Machine-learning estimates, not calculations

With surrogate r2SCAN+rVV10, we obtain for Pm-3m HfIr3(110) on I-42d MgGeAs2(100) (remark: this method failed a lab check: work of separation) a work of separation of 3.37 J/m².
Calculations on aluminum fluoride (11-20) on top of rubidium telluride (110) with surrogate r2SCAN+rVV10 yield a work of separation of 0.52 J/m².
With surrogate r2SCAN+rVV10, we obtain for trimolybdenum silicide (100) on top of AgYTe$_{2}$(001) (remark: this method failed a lab check: work of separation) a work of separation of 1.95 J/m².
Calculations on LuIr$_{2}$(111) on top of titanium trialuminide (001) with surrogate r2SCAN+rVV10 yield a work of separation of 4.7 J/m².
With surrogate r2SCAN+rVV10, we obtain for niobium(111) on top of thorium monotelluride (100) a work of separation of 3.58 J/m².
Calculations on chromium dioxide (100) on top of BaAg$_{2}$(112) with surrogate r2SCAN+rVV10 yield a work of separation of 2.13 J/m².
With surrogate r2SCAN+rVV10, we obtain for iridium(100) on top of gold(100) a work of separation of 3.52 J/m².
Calculations on titanium(III) oxide (01-12) on top of zirconium dodecaboride (100) with surrogate r2SCAN+rVV10 yield a work of separation of 2.81 J/m².
Calculations on Pmmn Cu3Al(001) on P42/mbc SeO2(100) with surrogate r2SCAN+rVV10 (remark: this method failed a lab check: work of separation) yield a work of separation of 0.83 J/m².
With surrogate r2SCAN+rVV10, we obtain for YCu$_{5}$(10-10) on top of nickel monoboride (010) a work of separation of 2.92 J/m².
Calculations on BaAg$_{2}$(112) on top of phosphorus(010) with surrogate r2SCAN+rVV10 (remark: this method failed a lab check: work of separation) yield a work of separation of 0.96 J/m².
Calculations on RbErS$_{2}$(10-14) on top of indium arsenide (110) with surrogate r2SCAN+rVV10 yield a work of separation of 0.47 J/m².